Ca3Sc4O9 [Amm2] / ML-r2SCAN+rVV10 and r2SCAN / Froehlich coupling parameter of the electron polaron 2.9
PbPu2O6 [P-31m] / ML-r2SCAN / Froehlich coupling parameter of the electron polaron 4
GdBiO2Te [Cmc2_1] / ML-r2SCAN / Froehlich coupling parameter of the electron polaron 1.7
CaZnCl4 [I4_1/a] / ML-r2SCAN+rVV10 and r2SCAN / Froehlich coupling parameter of the electron polaron 3.0
BaLaFe2O5 [Pm] / ML-r2SCAN / Froehlich coupling parameter of the electron polaron 2.8
Mg4As6N12S [I-43m] / ML-r2SCAN / Froehlich coupling parameter of the electron polaron 0.9
CsBeAs [P6_3/mmc] / ML-r2SCAN / Froehlich coupling parameter of the electron polaron 1.0
K4MgP2 [R-3m] / ML-r2SCAN+rVV10 and r2SCAN / Froehlich coupling parameter of the electron polaron 1.3
SnCa2 [P2_12_12_1] / ML-r2SCAN+rVV10 and r2SCAN / Froehlich coupling parameter of the electron polaron 0.5
NiAl2O4 spinel / ML-r2SCAN / Froehlich coupling parameter of the electron polaron 4
langasite-type Ba3Ga3NbSi2O14 / ML-r2SCAN / Froehlich coupling parameter of the electron polaron 5
Mg2GaPN4 [I-4] / ML-r2SCAN / Froehlich coupling parameter of the electron polaron 0.8